SrHf(PO4)2 (C2/m)
functional: ML-DFT-r2SCAN
hole mass: 3.6 mₑ

RbTl2ClF2 (P21/m)
functional: ML-r²SCAN+rVV10
hole mass: 1.90 mₑ

BaC2O2N2 (Cmc21)
functional: ML-DFT-r2SCAN
hole mass: 7.1 mₑ

RbCu(CO3)F (Pmc21)
functional: ML-DFT-r2SCAN
hole mass: 2.14 mₑ

MgCl2 (C2/c)
functional: ML-r²SCAN+rVV10
hole mass: 2.64 mₑ

AuAsF6 (C2/c)
functional: ML-DFT-r2SCAN
hole mass: 16.3 mₑ

Hg24P8Br3F21 (P-3m1)
functional: ML-HSE06 with spin-orbit coupling where it matters, averaged at 300 K, over all directions
average effective mass of holes with the HSE06 hybrid functional: 1.86 mₑ

Li2MoO4 (Fd-3m)
functional: ML-r²SCAN+rVV10, averaged at 300 K
average hole effective mass: 3.12 mₑ

PdAuF6 (P21/c)
functional: ML-DFT-r2SCAN
hole mass: 2.73 mₑ

beta-PbAlO(BO3)
functional: ML-DFT-r2SCAN
hole mass: 1.31 mₑ

SbO(PO4) (Fddd)
functional: ML-DFT-r2SCAN
hole mass: 4.5 mₑ

PuZnF6 (I4/m)
functional: ML-r²SCAN+U
hole mass: 10.7 mₑ

SnI2·6H2O (C2/m)
functional: ML-r²SCAN+U+rVV10
hole mass: 2.16 mₑ

KSrBO3 (P63/mmc)
functional: ML-DFT-r2SCAN
hole mass: 2.09 mₑ

PbNbO2N (P1)
functional: ML-DFT-r2SCAN
hole mass: 0.88 mₑ

C24H40O2 (P-1)
functional: ML-r²SCAN+rVV10
hole mass: 10.4 mₑ